Estimates, from a fitted model

Each compound, then its ML-estimated band-gap energy [electron-volts]
Ba1.9Sr0.1Nb6Te2O21 = 3.26
Zn2.23Cd0.77P2 = 1.12
GeSbSe3 = 1.10
GaSb2HS4 = 2.06
YCr0.9Mo0.1O4 = 1.48
RbSrI3 = 4.91
Sb2SI2O11 = 3.36
Sr2Fe1.29Mo0.71O6 = 1.64
RbCeSiS4 = 2.87
LaW0.9Mo0.1N3 (R3c, no. 161) = 1.23
ordered AgGa0.5Al0.5S2 = 3.00
Ca2FeBi2S6 = 0.96
CsLa2Se6 = 1.62
Rb2MgBi6S11 = 1.18
LiH3S2 = 4.90
ordered NaGa0.5In0.5Se2 = 2.62
Cr0.95CuB0.05O2 = 3.11
K1.98Tl0.02S3Te = 2.24
As1.84P0.16Se3 = 1.91
HgGeN2 = 1.65
Cd0.28Hg0.72Se = 0.48
Mn0.95Zn0.05HfO3 = 4.02
Ge0.8Pb0.2Se = 0.92
Ca1.75Y0.25FeOsO6 = 1.09